# Predictions of a model fitted to DFT for real and hypothetical materials (not calculations)

1. VRhO2(01-15) slab (R-3m, #166): ML-RPBE RPBE adsorption energy of O -0.10 eV
2. BeZn2P2 (I-42d, #122), point defect Li_P: ML-HSE06 (remark: further charges may be stable) (0/-) defect level above the top of the valence band 0.65 eV
3. LaCrSO6 (P-31c, #163): ML-r²SCAN+U average linear thermal expansion coefficient at 300 K 4.1 ppm/°C
4. YScCoRu(110) slab (F-43m, #216): ML-r2SCAN γ_surf 1.62 J m⁻²